None of the values below was calculated or measured; each is a machine-learned estimate of what the named method would yield. Some random noise has been added.

The ML-HSE06 functional places the binding energy (cost of moving the two defects far apart, all species neutral) for the product of the Ni interstitial falling into a vacant Al site in α-Al2O3 at 11.1 eV.
Method: ML-HSE06; property: binding energy (cost of moving the two defects far apart, all species neutral); structure: a complex of interstitial Sc and F at a site normally held by O at nearest-neighbour separation in ZrO2; value: about -0.8 eV.
What does ML-r2SCAN+rVV10 give for the relaxed film-substrate work of separation of the interface between Tl(0001) and HfO2(210) (polar orthorhombic hafnia structure) containing 5.00 ML of P (remark: this method failed a lab check: a work of adhesion's change between two substrates)? 0.7 J/m2.
ML-HSE06 puts the binding energy (drop in energy from two distant neutral defects to one neutral pair) for an empty As lattice site and O occupying one As site side by side in GaAs (F-43m) at 1.15 eV.
The table lists the ML-r2SCAN interfacial work of separation (both surfaces relaxed, impurity retained by the one that binds it more strongly) for the Be(0001)/Mo-ended rhombohedral MoB2-type MoB2(0001) stack with 0.21 ML of Si between the layers (remark: not checked against measurements) as 1.80 J/m².
